Calculated results with some random noise added

Compound & Space group & System & Method & Remark & Result \\
\hline
monoclinic HfO$_2$ & P2$_1$/c & Si–N defect pair (SiHf–NO) & approximate HSE06 & - & transition level below conduction band (+3/+2) 3.43 eV \\
cubic Y$_2$O$_3$ & - & Zr–Zr defect pair (ZrY–ZrY) & approximate HSE06 & - & transition level above valence band (+2/0) 4.55 eV \\
diamond cubic Si & - & Na–Zn defect pair (Na$_{i}$–Zn$_{Si}$) & approximate HSE06 & - & binding energy (positive if they attract) (Fermi level at the valence band's top) 0.55 eV \\
corundum (Al$_2$O$_3$) & - & F–Cl defect pair (FO–ClO) & approximate HSE06 & - & binding energy (positive if they attract) (Cl_O(+1) + F_O(+1) → Cl_O–F_O(+2)) -0.39 eV \\
β-Ga$_2$O$_3$ & C2/m & In–Al defect pair (InGa–AlGa) & approximate HSE06 & - & binding energy (positive if they attract) (between neutral defects) 0.07 eV \\
4H-SiC & - & Ti–Sc defect pair (TiSi–ScSi) & approximate HSE06 & - & binding energy (positive if they attract) (Sc_Si(0) + Ti_Si(0) → Sc_Si–Ti_Si(0)) -0.17 eV \\
wurtzite GaN & P63mc & Ge on Ga's site next to Ge on Ga's site & approximate HSE06 & - & binding energy (positive if they attract) (Ge_Ga(+1) + Ge_Ga(+1) → Ge_Ga–Ge_Ga(+2)) -1.03 eV \\
hexagonal BN & - & O–N defect pair (ON–NB) & approximate HSE06 & some electrons of N_B–O_N(-2) may be the host's own; the host may rearrange around N_B(-1) & binding energy (positive if they attract) (Fermi level at the conduction band's bottom) 5.38 eV \\
α-quartz SiO$_2$ & - & H–Zr defect pair (H$_{i}$–Zr$_{Si}$) & approximate HSE06 & - & transition level above valence band (+1/-1) 4.14 eV \\
wurtzite AlN & - & Li–C defect pair (LiAl–CN) & approximate HSE06 & C_N–Li_Al can rearrange into a lower defect & binding energy (positive if they attract) (between neutral defects) 1.27 eV \\
C & Fd$\bar{3}$m & O–As defect pair (OC–AsC) & approximate HSE06 & - & binding energy (positive if they attract) (Fermi level at the valence band's top) -0.44 eV \\
bulk 2H-MoS$_2$ & P6$_3$/mmc & migration of the Li interstitial, charge state +1 & approximate HSE06 & - & migration barrier (within the (0 0 1) plane) 1 eV \\